These calculated values have been blurred a little, so none is exact.

At the approximate r2SCAN level, the energy relative to the main interface site (in place of N, in the fourth atomic layer of GaN) for the AlN/GaN(0001) heterojunction with an interfacial As_N defect (2.85 x 10^14 cm^-2) is about 0.04 eV.
Within approximate r2SCAN, the energy relative to the main interface site (as an interstitial, in the interior of Si) for interstitial oxygen at the interface of Si0.5Ge0.5 grown on (001)-oriented silicon (1.69 x 10^14 cm^-2) (remark: the alloy is an ordered stand-in) comes to 0.15 eV.
Note on H as an interstitial at the interface of AlAs on GaAs(001) (1.56×10¹⁴ per cm²) (remark: a nearly equal site gives another shift): energy relative to the main interface site (as an interstitial, in the interior of AlAs) with approximate r2SCAN is about 0.03 eV.
Using approximate r2SCAN, we find that the energy relative to the main interface site (in place of Si, in the second atomic layer of Si) for C_Ge or C_Si at the Ge/Si(001) interface (1.69 x 10^14 cm^-2) is 0.0 eV.
If you need the energy relative to the main interface site (in place of Ga, in the interior of GaAs) for Ga- or In-site Zn at the In0.25Ga0.75As-on-GaAs(001) interface (1.56 x 10^14 cm^-2), approximate HSE06 gives about 0.12 eV.
The energy relative to the main interface site (in place of Si, in the first atomic layer of Si) obtained with approximate r2SCAN for Sb_Ge or Sb_Si at the Ge/Si(001) interface (1.69 x 10^14 cm^-2) is 0.0 eV.
At the approximate HSE06 level, the energy relative to the main interface site (as an interstitial, in the interface) for interstitial lithium at the interface of silicon grown on (001)-oriented Si0.75Ge0.25 (1.66 x 10^14 cm^-2) (remark: the alloy is an ordered stand-in) is about 0.01 eV.
